Calculated results with some random noise added

approximate HSE06 gives the 1NN complex of Zn occupying one Al site with the N-on-O substitution in α-Al2O3 [R-3c] a binding energy (positive if they attract) (N_O(+1) + Zn_Al(-1) → N_O–Zn_Al(0)) of 0.71 eV.
approximate HSE06 gives the W monovacancy directly beside the S vacancy in bulk 2H-WS2 a complex binding energy, v_S(0) + v_W(-2) → v_S–v_W(-2) of 1.78 eV.
approximate HSE06 gives an extra, interstitial F atom beside Ba substituting for Hf in monoclinic HfO2 (remark: Ba_Hf–F_i can rearrange into a lower defect) a transition level above valence band (0/-1) of 0.87 eV.
approximate HSE06 predicts that C on O's site next to Ti on In's site in bixbyite In2O3 [Ia-3] has a +2/+1 thermodynamic level (from VBM) of 2.22 eV.
approximate HSE06 predicts that a missing N atom in wurtzite GaN has a ε(+3/+1) − E_V of 0.1 eV.
approximate HSE06 gives a complex of N at a site normally held by O and Li on the Ga sublattice at nearest-neighbour separation in beta-Ga2O3 [C2/m] a fixed-charge binding energy (q = +3) of 4.31 eV.
approximate HSE06 gives Cl substituting for O immediately neighbouring Na at a site normally held by Cu in Cu2O [Pn-3m] (remark: Cl_O–Na_Cu(-1) has rearranged away from the named sites; the host may rearrange around Cl_O(-1)) an energy gain upon Cl_O(-1) + Na_Cu(0) → Cl_O–Na_Cu(-1) of 0.5 eV.
approximate HSE06 gives a single Zr vacancy directly beside a vacant O site in monoclinic ZrO2 [P21/c] (remark: the host may rearrange around v_O–v_Zr(+2); a lower state of v_O–v_Zr(+2) may be missing; the host may rearrange around v_Zr(0); v_Zr can rearrange into a lower defect) a binding energy (Fermi level at the host's own trapped hole's level) of 0.88 eV.
approximate HSE06 predicts that a nearest-neighbor pair of Si replacing a Hf atom and a Si_Hf substitution in hafnon, HfSiO4 has a thermodynamic +1/0 level above the valence band of 0.43 eV.
approximate HSE06 gives the Mg_Si-Mg_Si complex in 4H-SiC [P63mc] (remark: Mg_Si–Mg_Si can rearrange into a lower defect) a fixed-charge binding energy for Mg_Si(0) + Mg_Si(+1) → Mg_Si–Mg_Si(+1) of 0.2 eV.
approximate r2SCAN predicts that interstitial H diffusion in La2O3 [P-3m1] (hexagonal, charge +1) has an energy barrier for diffusion (excluding formation) (within the (0 0 1) plane) of 0.41 eV.
approximate HSE06 gives the nearest-neighbour pair of the Si_Al substitutional defect and a single La vacancy in rhombohedral LaAlO3 an energy of the -1/-2 transition below the conduction band bottom of 4.56 eV.
approximate r2SCAN gives the interstitial O atom in Ti (hcp) a migration barrier (in all three dimensions) of 2.68 eV.
approximate HSE06 predicts that a complex of a single H interstitial and the H_i defect at nearest-neighbour separation in α-quartz SiO2 (remark: the host may rearrange around H_i–H_i(-2)) has a complex binding energy for total charge -2 of -0.91 eV.
approximate r2SCAN gives Li migration by the interstitial mechanism in GaP [F-43m] (zinc-blende, charge +1) a kinetic barrier to long-range diffusion (in all three dimensions) of 0.55 eV.
approximate HSE06 gives Ti_i, q = +4 in GeO2 (rutile) (remark: In r2SCAN a form with the displaced host atom further from the guest, or the host further rearranged, lies up to 0.3 eV below the lowest compact form) a rate-limiting migration barrier (along [0 0 1]) of 0.67 eV.
approximate HSE06 gives a complex of a zirconium vacancy and interstitial hydrogen in HfZrO4 [Pc] (an ordered alloy) (remark: v_Zr can rearrange into a lower defect) an equilibrium binding energy at mid-gap of 2.06 eV.
approximate HSE06 predicts that the Li_Zn substitutional defect with an interstitial F atom as its nearest neighbour in InGaZnO4 [P2/m] (an ordered alloy) (remark: Li_Zn–F_i can rearrange into a lower defect; F_i(+1) can rearrange into a lower defect; F_i can rearrange into a lower defect) has a charge-conserving binding energy for Li_Zn(0) + F_i(+1) → Li_Zn–F_i(+1) of 0.38 eV.
approximate HSE06 predicts that the first-neighbour pair formed by the Si-on-B substitution and C at a site normally held by B in bulk hexagonal BN has a 0/-1 thermodynamic level (from VBM) of 5.12 eV.
approximate HSE06 gives Mn in place of one Al atom in wurtzite AlN [P63mc] a 0/-1 ionization level above the VBM of 2.25 eV.
approximate HSE06 predicts that a single N atom replacing O and an empty O lattice site side by side in bixbyite Y2O3 (remark: N_O–v_O(+5) may not be converged) has a pair binding energy at total charge +5 of -0.9 eV.
approximate HSE06 predicts that a H_i interstitial beside Mg in place of one C atom in diamond has a fixed-charge binding energy (q = 0) of 3.45 eV.
approximate HSE06 predicts that the Na_Zn-Na_Zn complex in wurtzite ZnO has a transition level below conduction band (-1/-2) of 1.62 eV.
approximate HSE06 gives Sn in place of one In atom next to a H interstitial in zinc-blende InP a neutral binding energy of 1.14 eV.